Compound; Symmetry; Case; Theory; Remark; Result
KNbO3/YLuO3 heterojunction, pseudomorphic on KTa0.5Nb0.5O3(001); -; -; an ML model of a dielectric-dependent hybrid with spin–orbit coupling; this method failed a lab check; electron barrier from the first layer into the second 3.8 eV
Li4Ca2ZnSi2N6; C2/m; -; ML-r²SCAN; -; mean lattice thermal conductivity with one isotope of each element at 300 K by the Boltzmann equation in r2SCAN 6 W/(m K)
HfSi2 deposited on N-terminated diamond (110); -; -; ML-r2SCAN with HSE06 band edges; this method failed a lab check; electron barrier 2.7 eV
AgMg2InS4; I-42m; Al atom occupying a Mg lattice site, in the growth environment that most promotes this defect; ML-r2SCAN with HSE06 band edges; further charges may be stable; formation energy with Fermi level in mid gap 0.1 eV
ScNi2 deposited on Cd2SeTe (110); -; -; ML-r²SCAN; -; interface energy 0.2 J/m²
ZnIn3AsTe4; P1; -; ML-r2SCAN and r2SCAN+rVV10; -; static permittivity 12
Mo2Ni6P3; Pmmn; -; ML-r²SCAN; -; bulk modulus 236 GPa
ScHfIr2; P4/mmm; (112) slab; ML-r²SCAN; -; work function 3.8 eV
Y2ZnO4; I4/mmm; -; ML-r²SCAN; -; bulk modulus 164 GPa
La2OsO5; I4/m; -; ML-HSE; -; electronic permittivity 5.0
KPaO2S; P4mm; -; ML-HSE; -; estimated band gap 3.7 eV
Ca3In2Si3O12; Ia-3d; N atom occupying an O lattice site; ML-DD-RSH-CAM; further charges may be stable; transition level above valence band (+1/0) 3.3 eV